Rough figures, taken from calculations and perturbed at random.

Method: approximate r2SCAN+rVV10 with HSE06 band edges; property: valence offset (film less substrate); structure: the cubic hafnium oxide (110)/iridium trifluoride (10-14) interface; value: -1.50 eV.
The approximate DFT-r2SCAN data give the free energy of segregation to grain boundaries for chlorine in gold at 400 K as -0.68 eV.
Approximate DFT-r2SCAN segregation energy (from the interior of Si0.5Ge0.5) for Sn in place of Ge or Si at the interface of Si0.5Ge0.5 on Si(111) (0.65×10¹⁴ per cm²) (remark: the alloy is an ordered stand-in): -0.07 eV.
For Y-site Hf neighboring O-site F in cubic Y2O3, approximate DFT-HSE06 gives the binding energy (positive if they attract) (F_O(-1) + Hf_Y(-1) → F_O–Hf_Y(-2)) as 0.21 eV.
The entry for an interstitial F atom neighboring Si-site Zr in alpha-quartz SiO2 (remark: Zr_Si–F_i can rearrange into a lower defect) records the approximate DFT-HSE06 transition level above valence band (0/-1) as 1.87 eV.
Property: transition level above valence band (+2/+1); system: Hf-site Ti neighboring O-site F in o-HfO2 (Pca2_1, no. 29); approximate PBE0 value: 1.19 eV.
Next is a vertical HfSeS/MoSi2N4 heterostructure of monolayers, where approximate r2SCAN+rVV10 with HSE06 band edges puts the electron barrier from the lower sheet into the upper at -1.33 eV.
In the case of Ga on Zn's site next to W on In's site in InGaZnO4 (P2/m, an ordered alloy) (remark: Ga_Zn–W_In(+4) may not be converged), the transition level below conduction band (+4/+3) from approximate DFT-HSE06 is about 1.11 eV.
This section concerns Se substituting for Ge in the amorphous layer at the Ti0.50(Si,Ge)0.50/Si0.5Ge0.5 interface (site 3, coordinated by 4 Ti and 3 Si, wide sample 3), whose shift of the electron barrier in approximate HSE06 (VASP, unrelaxed) is -0.10 eV.
Entry for O migration by the interstitial mechanism in MoS2 (P63/mmc, bulk 2H, charge 0): approximate DFT-r2SCAN migration barrier (within the (0 0 1) plane) = 1.6 eV.
[approximate DFT-HSE06] The migration barrier (in all three dimensions) for diffusion of interstitial Fe in GaAs (F-43m, no. 216, zinc-blende, q=+1, unpaired electrons: 3) (remark: The search reached its limit of time before it had tried every likely hop, so a lower path is likelier than usual) is 0.8 eV.
